{"compound": "Sb12H14O4S", "space_group": "P-1", "method": "ML-r2SCAN+rVV10", "mh* [mₑ]": 1.07}
{"compound": "Cu2As3RuW2O16", "space_group": "I-4m2, no. 119", "method": "ML-r2SCAN+U", "mh* [mₑ]": 5.9}
{"compound": "Rb3La2YTe6", "space_group": "C2/m", "method": "ML-r2SCAN+rVV10", "mh* [mₑ]": 0.69}
{"compound": "C8H8CoN4O2S2", "space_group": "P2_1/c, no. 14", "method": "ML-r2SCAN+rVV10", "mh* [mₑ]": 9.3}
{"compound": "Ni3TiSb2(VO4)6", "space_group": "R3, no. 146", "method": "ML-r2SCAN+U", "mh* [mₑ]": 21.0}
{"compound": "Ca2O3(OH)3", "space_group": "P-1", "method": "ML-r2SCAN+U", "mh* [mₑ]": 7.7}
{"compound": "Be2GeO4", "space_group": "I-42d", "method": "ML-r²SCAN", "mh* [mₑ]": 2.64}
{"compound": "LiSrSF", "space_group": "P4/nmm, no. 129", "method": "ML-r²SCAN", "mh* [mₑ]": 1.24}
{"compound": "Ra2AsH20C18NO24", "space_group": "P-1, no. 2", "method": "ML-r2SCAN+rVV10", "mh* [mₑ]": 12.7}
{"compound": "Cd6AgPbCl16", "space_group": "P-1", "method": "ML-r2SCAN+rVV10", "mh* [mₑ]": 5.6}
{"compound": "NiPo6Cl3", "space_group": "Pnna", "method": "ML-r2SCAN+rVV10", "mh* [mₑ]": 1.17}
{"compound": "K2CeTeO6", "space_group": "Fm-3m", "method": "ML-r²SCAN", "mh* [mₑ]": 2.17}